Machine-learning estimates, not calculations

We ran ML-estimated HSE06 on Cl on C's site next to interstitial Cu in 4H-SiC (space group P63mc) (remark: shallow levels aren't counted) and found that its Ec − ε(0/-) is 0.07 eV.